mercury beryllium sulfide HgBeS2 (Pmc2_1) by ML-r2SCAN -> electron-polaron mass m_pol 0.272 mₑ
lead bismuth selenide PbBi4Se7 (P-3m1) by ML-r2SCAN + SOC -> spin splitting of the conduction band 0.0 meV
lutetium fluoride LuF3 (P6_3/m), zirconium replacing lutetium (ZrLu) by ML-r2SCAN with HSE06 band edges (remark: further charges may be stable) -> E_CBM - E(0/1-) 1.32 eV
monoclinic hafnium trisulfide (001) covered by orthorhombic Cd2GeAs4(001) by ML-r2SCAN+rVV10 -> shortest interfacial contact distance 3.06 angstrom